Properties predicted by machine learning for possibly hypothetical materials (not calculations)

ML-r2SCAN+rVV10 with HSE06 band edges predicts that BiOCl monolayer supported on Au(110) (remark: this method failed a lab check) has an electron barrier of -0.09 eV.
ML-r2SCAN+rVV10 with HSE06 band edges predicts that monolayer SnS2 on NbN(100) (remark: this method failed a lab check) has an electron barrier of 0.23 eV.